{"formula": "PtGaO2", "sg": "R-3m", "xc": "ML-DFT (r2SCAN)", "imaginary permittivity ε″ at 633 nm": 3.5}
{"formula": "ScCaAu2Sn2", "sg": "R3m", "xc": "ML-DFT (r2SCAN)", "fraction of daylight transmitted by a 10-nm-thick film [%]": 23.4}
{"formula": "NiFeNb4O12", "sg": "Cmmm", "case": "300 K", "xc": "ML-r2SCAN+U", "heat-capacity-weighted anharmonic phonon linewidth as a percentage of frequency": 4.21}
{"formula": "Ra5V4Cl3O13F", "sg": "Aem2", "case": "300 K", "xc": "ML-r2SCAN+rVV10", "phonon thermal conductivity parallel to c [W/(m·K)]": 0.83}